Estimates for ideal, clean interfaces

According to ML-predicted r2SCAN+rVV10, an YCo5(0001)/ScPd3(111) stack has a work of separation W_sep of 3.81 J m-2.
According to ML-predicted r2SCAN+rVV10, a BaZrO3(100)/orthorhombic BaTiO3(100) stack has a work of separation W_sep of 2.9 J m-2.
According to ML-predicted r2SCAN+rVV10, Pnnm PtGe2(101) on P63/mmc Ti3Al(10-10) has a work of separation W_sep of 3.55 J m-2.
According to ML-predicted r2SCAN+rVV10, V(110) on YF3(010) (β-YF3 structure) (remark: this method failed a lab check: a work of adhesion's change between two substrates) has a work of separation W_sep of 0.76 J m-2.
According to ML-predicted r2SCAN+rVV10, a ScAl3(110)/AlF3(11-20) stack (remark: this method failed a lab check: work of separation) has a work of separation W_sep of 0.84 J m-2.
At the ML-predicted r2SCAN+rVV10 level, Pt3Sn(111) on a LiCl(001) (rock salt structure) substrate (remark: this method failed a lab check: a work of adhesion's change between two substrates) shows a work of separation W_sep of 0.41 J m-2.
According to ML-predicted r2SCAN+rVV10, a ZnTe(111)B/CuPN2(100) stack has a work of separation W_sep of 1.37 J m-2.
At the ML-predicted r2SCAN+rVV10 level, Pnnm CuSe2(101) on F-43m NbRuSb(110) (remark: this method failed a lab check: work of separation) shows a work of separation W_sep of 2.09 J m-2.
According to ML-predicted r2SCAN+rVV10, Ba(110) on W2B(101) (CuAl2 structure) (remark: this method has passed no lab check, and failed one on pairs that react) has a work of separation W_sep of 2.21 J m-2.
At the ML-predicted r2SCAN+rVV10 level, a CrB(111)/Nd2O2Se(01-11) stack (remark: this method failed a lab check: work of separation) shows a work of separation W_sep of 1.65 J m-2.
According to ML-predicted r2SCAN+rVV10, a MgAu(110)/Fe2B(101) stack has a work of separation W_sep of 2.38 J m-2.
According to ML-predicted r2SCAN+rVV10, Ag(111) on a Sn-terminated CaSnO3(010) (orthorhombic perovskite structure) substrate (remark: this method failed a lab check: a work of adhesion's change between two substrates) has a work of separation W_sep of 1.22 J m-2.
At the ML-predicted r2SCAN+rVV10 level, a TiB2(10-12)/Ti(10-10) stack shows a work of separation W_sep of 6.06 J m-2.
At the ML-predicted r2SCAN+rVV10 level, Pm-3m TiRu(110) on F-43m GaSb(110) (remark: this method failed a lab check: work of separation) shows a work of separation W_sep of 2.62 J m-2.
According to ML-predicted r2SCAN+rVV10, Fm-3m Au(110) on Fd-3m LaMg2(111) has a work of separation W_sep of 3.32 J m-2.
At the ML-predicted r2SCAN+rVV10 level, a SrAgP(10-12)/LaCuOSe(102) stack shows a work of separation W_sep of 1.07 J m-2.
At the ML-predicted r2SCAN+rVV10 level, a Cr(110)/TlBiS2(0001) stack (remark: this method failed a lab check: work of separation) shows a work of separation W_sep of 0.56 J m-2.
At the ML-predicted r2SCAN+rVV10 level, a LaCuO3(10-14)/ScPt(110) stack shows a work of separation W_sep of 4.14 J m-2.
At the ML-predicted r2SCAN+rVV10 level, a Nb4N5(100)/BaHCl(001) stack (remark: this method failed a lab check: work of separation) shows a work of separation W_sep of 0.69 J m-2.
According to ML-predicted r2SCAN+rVV10, a Ba2In2O5(100)/Ca4As2O(101) stack has a work of separation W_sep of 2 J m-2.
According to ML-predicted r2SCAN+rVV10, a TiO(201)/LaP(100) stack (remark: this method failed a lab check: work of separation) has a work of separation W_sep of 1.7 J m-2.
At the ML-predicted r2SCAN+rVV10 level, Cmcm YSi(010) on P63mc MgTe(10-10) (remark: this method failed a lab check: work of separation) shows a work of separation W_sep of 1 J m-2.
According to ML-predicted r2SCAN+rVV10, a NiSi(001)/Pd4Se(100) stack has a work of separation W_sep of 4.17 J m-2.
According to ML-predicted r2SCAN+rVV10, a CaO2(001)/OsSi(100) stack has a work of separation W_sep of 4.99 J m-2.